Within ML-r2SCAN meta-GGA, amorphous Sb87Sc13 oxynitride with 26% N (remark: a learned potential made the glass) is found to have an energy of formation per atom of -1.46 eV atom⁻¹.

Cs15Rb5Cu4Bi8 (space group I4) was studied in ML-HSE06 with spin-orbit coupling where it matters, averaged at 300 K, over all directions, where its average effective mass of holes with the HSE06 hybrid functional equals 2.89 mₑ.

Within an ML model of a dielectric-dependent hybrid with spin–orbit coupling, the β-Al0.75In0.5Ga0.75O3/β-Ga2O3 interface, (010) orientation, at the in-plane lattice constant of β-Al0.25Ga1.75O3 (remark: this method failed a lab check) is found to have a valence band offset E_v(β-Al0.75In0.5Ga0.75O3) − E_v(β-Ga2O3) of 0.08 eV.

a film of La2Ni3 on ZnS(110) was studied in ML-r2SCAN meta-GGA, where its interface energy E_int equals -2.24 J m-2.

The (0001) surface plane of SnTe2 (tin ditelluride) (space group P-3m1) was studied in ML-rev-vdW-DF2, where its γ_surf equals 0.18 J m-2.

Within ML-r2SCAN+U, the bismuth cobalt manganese oxide Bi2CoMnO6 (space group Pmna) is found to have an estimated bandgap energy of 1.14 eV.

Within ML-r2SCAN meta-GGA, KTlSiSe3 (space group C2/m) is found to have a hole mass of 1.09 mₑ.

Within ML-r2SCAN+rVV10, HgGaPSe (space group R3m) is found to have a hole mass of 0.43 mₑ.

Zn8Tm8Al7BO32 (space group Fmm2) was studied in ML-r2SCANh, where its heat of formation equals -3.04 eV atom⁻¹.

Within ML-r2SCAN meta-GGA, the neutral v(S) defect in Zn2SeS (space group P3m1) (S-rich growth conditions) is found to have an E_form of 4.02 eV.

Within ML-r2SCAN meta-GGA, a crystalline Mg/amorphous SiO2 stack (remark: a learned potential made the glass; this method failed a lab check) is found to have an effective metal work function of 3.33 eV.

Within ML-r2SCAN with hybrid band edges, the 4H-SiC/amorphous Ti0.7Zr0.3O2 interface (remark: a learned potential made the glass; this method failed a lab check) is found to have a conduction band offset E_c(Ti0.7Zr0.3O2) − E_c(4H-SiC) of -0.32 eV.

Within ML-r2SCAN meta-GGA, a-SiO2/(Rb,V)O_x/a-HfO2 (Rb:V = 50:50 in the interlayer) (remark: a learned potential made the glass; this method failed a lab check; the HfO2 is largely crystalline) is found to have a threshold voltage shift ΔV_th of -1.223 V.

Within ML-r2SCAN meta-GGA, the lithium zirconium ruthenium antimonide LiZrRuSb (space group F-43m) is found to have a mean κ_lat at 300 K with no phonon–isotope scattering (r2SCAN phonon BTE) of 13.8 W/(m·K).

HoNi4ZnAs2 (space group R-3m) was studied in ML-r2SCAN meta-GGA, where its shear modulus μ equals 43.9 GPa.

BaCaMg6 intermetallic (space group Amm2) was studied in ML-r2SCAN meta-GGA, where its unscreened plasma frequency equals 3.60 eV.

monolayer SnSe on a WSi2(110) electrode was studied in ML-r2SCAN+rVV10, where its W_ad (unrelaxed) equals 1.54 J m-2.

Within ML-HSE06 on a learned potential's paths, migration of the Li vacancy in Li2SiB3 (space group R-3m) (ion charge: 3, path: the easiest) is found to have a diffusion energy barrier of 0.56 eV.

Within ML-r2SCAN+rVV10 with HSE06 band edges, the Zn(i) defect in leiteite zinc metaarsenite (in the growth limit that most favours this defect) (remark: further charges may be stable) is found to have a formation energy for E_F in the middle of the band gap of 2.98 eV.

Pm-3m ScPt(110) on Cmcm Sr2Ta2O7(010) was studied in ML-r2SCAN+rVV10 (remark: this method failed a lab check), where its work of separation (WoS) equals 1.38 J m-2.

a film of Y2C on CdS(0001) was studied in ML-r2SCAN with HSE06 band edges (remark: this method failed a lab check), where its n-type SBH equals -0.30 eV.

monolayer BiOBr on AuAl2(111) was studied in ML-r2SCAN+rVV10 with HSE06 band edges (remark: this method failed a lab check), where its n-type SBH equals -0.49 eV.

Within ML-r2SCAN+rVV10 with HSE06 band edges, the Ti(0001)/rhombohedral trifluoride-structured AlF3(01−12) interface is found to have an n-type SBH of 2.94 eV.

Cs2Rb5CaScCl12 (space group P-31c) was studied in ML-r2SCAN+rVV10, where its m_e* equals 25.3 mₑ.